# A fitted model's guesses for possibly hypothetical materials (not simulated directly)

We ran ML-r2SCAN+rVV10 on triclinic S38H30Ge2O2Pt (P-1) and found that its effective mass of holes is 10.5 m0. We ran ML-r2SCAN+U and HSE06 on SrHf15O31 (P1) and found that its static relative permittivity is 17.9.